At the ML-r2SCAN, quasi-harmonic to first order level, CoNi (space group R-3m, no. 166) shows a mean linear thermal expansion coefficient at 300 K from r2SCAN of 11.9 ×10⁻⁶ K⁻¹. At the ML-r²SCAN level, Sn3LiLa (space group I4mm, no. 107) shows a mean linear CTE at 300 K of 18.8 ×10⁻⁶ K⁻¹. According to ML-r2SCAN, quasi-harmonic to first order, AgAl2KF12 (space group R-3, no. 148) has a mean linear thermal expansion coefficient at 300 K from r2SCAN of 25.2 ×10⁻⁶ K⁻¹. At the ML-r2SCAN, quasi-harmonic to first order level, W4Pd3Ti7Ta (space group P4/mmm, no. 123) shows a mean linear thermal expansion coefficient at 300 K from r2SCAN of 7.4 ×10⁻⁶ K⁻¹. According to ML-r²SCAN, AgLi5O4 (space group Fddd, no. 70) has a mean linear CTE at 300 K of 20.5 ×10⁻⁶ K⁻¹. At the ML-r2SCAN, quasi-harmonic to first order level, MgPm2 (space group P4/mmm, no. 123) shows a mean linear thermal expansion coefficient at 300 K from r2SCAN of 11.9 ×10⁻⁶ K⁻¹. At the ML-r2SCAN, quasi-harmonic to first order level, LaAl2Si3Pd2Au (space group Pm, no. 6) shows a mean linear thermal expansion coefficient at 300 K from r2SCAN of 11.5 ×10⁻⁶ K⁻¹. At the ML-r2SCAN, quasi-harmonic to first order level, RuTe (space group Pnma, no. 62) shows a mean linear thermal expansion coefficient at 300 K from r2SCAN of 10.4 ×10⁻⁶ K⁻¹. According to ML-r2SCAN, quasi-harmonic to first order, Ga2Zn5Se3O14 (space group I4mm, no. 107) has a mean linear thermal expansion coefficient at 300 K from r2SCAN of 4.9 ×10⁻⁶ K⁻¹. According to ML-r2SCAN+rVV10, Ga2CdSiP4 (space group P-42m, no. 111) has a mean linear CTE at 300 K of 5.2 ×10⁻⁶ K⁻¹. At the ML-r2SCAN, quasi-harmonic to first order level, Ga12Ta5Ti3Hf8 (space group Cmm2, no. 35) shows a mean linear thermal expansion coefficient at 300 K from r2SCAN of 8.1 ×10⁻⁶ K⁻¹. According to ML-r2SCAN, quasi-harmonic to first order, Zn4SrBa3 (space group Amm2, no. 38) has a mean linear thermal expansion coefficient at 300 K from r2SCAN of 20.0 ×10⁻⁶ K⁻¹. According to ML-r2SCAN, quasi-harmonic to first order, TiNiAl (space group Cmcm) has a mean linear thermal expansion coefficient at 300 K from r2SCAN of 10.0 ×10⁻⁶ K⁻¹. According to ML-r²SCAN, Ni3Ho2DyGe6 (space group Immm, no. 71) has a mean linear CTE at 300 K of 12.1 ×10⁻⁶ K⁻¹. According to ML-r2SCAN, quasi-harmonic to first order, NiPt (space group Cm) has a mean linear thermal expansion coefficient at 300 K from r2SCAN of 11.2 ×10⁻⁶ K⁻¹. At the ML-r2SCAN, quasi-harmonic to first order level, Cu3Ag6F14 (space group P3, no. 143) shows a mean linear thermal expansion coefficient at 300 K from r2SCAN of 20.2 ×10⁻⁶ K⁻¹. At the ML-r2SCAN, quasi-harmonic to first order level, Zn3Ag2O4 (space group Cc, no. 9) shows a mean linear thermal expansion coefficient at 300 K from r2SCAN of 4.7 ×10⁻⁶ K⁻¹. According to ML-r²SCAN, NiF2 (nickel difluoride) (space group P42/mnm, no. 136) has a mean linear CTE at 300 K of 10.0 ×10⁻⁶ K⁻¹. At the ML-r²SCAN level, Cd6Zn2Sc3Cs9O19 (space group C2/m, no. 12) shows a mean linear CTE at 300 K of 13.8 ×10⁻⁶ K⁻¹. According to ML-r2SCAN, quasi-harmonic to first order, W3MoC4 (space group P-6m2) has a mean linear thermal expansion coefficient at 300 K from r2SCAN of 3.9 ×10⁻⁶ K⁻¹. According to ML-r²SCAN, V9Mn3Si2S19 (space group Fmm2, no. 42) has a mean linear CTE at 300 K of 9.9 ×10⁻⁶ K⁻¹. According to ML-r2SCAN, quasi-harmonic to first order, Pd4Cu7Ga2 (space group I4/mmm, no. 139) has a mean linear thermal expansion coefficient at 300 K from r2SCAN of 14.8 ×10⁻⁶ K⁻¹. According to ML-r2SCAN, quasi-harmonic to first order, MnHfC2 (space group R-3m, no. 166) has a mean linear thermal expansion coefficient at 300 K from r2SCAN of 6.2 ×10⁻⁶ K⁻¹. According to ML-r²SCAN, CsO2 (caesium superoxide) (space group I4/mmm, no. 139) has a mean linear CTE at 300 K of 35.0 ×10⁻⁶ K⁻¹.